{"compound": "Si18.2Y10.5Sc7.6O63.6 glass", "method": "ML-r2SCAN", "remark": "a learned potential made the glass", "per-atom formation energy [eV/atom]": -3.34}
{"compound": "amorphous Si56Ta44 oxynitride with 12% N", "method": "ML-r2SCAN", "remark": "a learned potential made the glass", "per-atom formation energy [eV/atom]": -2.65}
{"compound": "Ti15.1Si11.1Sr10.7O63.1 glass", "method": "ML-r2SCAN", "remark": "a learned potential made the glass", "per-atom formation energy [eV/atom]": -3.15}
{"compound": "gallium-germanium-tellurium glass (8 at.% Ga, 30 at.% Ge and 62 at.% Te)", "method": "ML-r2SCAN+D3", "remark": "a learned potential made the glass", "per-atom formation energy [eV/atom]": 0.00}